Estimates from a network trained on simulations for materials that may not exist (not calculations).

Q: What does ML-r²SCAN give for monoclinic CaRh₃As₂ (calcium rhodium arsenide) in C2/m, no. 12?
A: The magnetic moment is 0.00 Bohr magnetons per atom.

Task: estimate the ML-r²SCAN result for monoclinic Ba₃HfTe₅ (barium hafnium telluride) in P2₁/c, no. 14.
Answer: magnetic moment 0.00 Bohr magnetons per atom

Q: What does ML-r²SCAN give for La4Rh2Pd5 in P2/m?
A: The magnetic moment is 0.00 Bohr magnetons per atom.

Q: What does ML-r²SCAN give for orthorhombic La₂Al₂Ge₄Rh₉ in Immm, no. 71?
A: The magnetic moment is 0.00 Bohr magnetons per atom.